Surrogate-model predictions

P4/nmm BaHI(001) on Fm-3m Li2Te(110)
functional: estimated r2SCAN+rVV10
work of interfacial separation: 0.17 J/m2

cubic TiN(100) grown on tetragonal LaOBr(001)
functional: estimated r2SCAN+rVV10
remark: this method failed a lab check: work of separation
work of interfacial separation: 0.52 J/m2

cubic KZnF3(110) grown on tetragonal Bi2O2Te(103)
functional: estimated r2SCAN+rVV10
work of interfacial separation: 0.57 J/m2

fcc Cu(111) grown on trigonal CaMg2N2(10-11)
functional: estimated r2SCAN+rVV10
remark: this method failed a lab check: work of separation
work of interfacial separation: 1.28 J/m2

C2/m Pt3Si(11-1) on Fm-3m Pt(100)
functional: estimated r2SCAN+rVV10
work of interfacial separation: 3.91 J/m2

cubic PmPo(100) grown on hexagonal LiO(10-10)
functional: estimated r2SCAN+rVV10
remark: this method failed a lab check: work of separation
work of interfacial separation: 1.79 J/m2

fcc Pd(111) grown on orthorhombic Zr2Se(100)
functional: estimated r2SCAN+rVV10
work of interfacial separation: 3.22 J/m2

hexagonal Hf(10-11) grown on P-AuBr(001)
functional: estimated r2SCAN+rVV10
remark: this method failed a lab check: work of separation
work of interfacial separation: 3.32 J/m2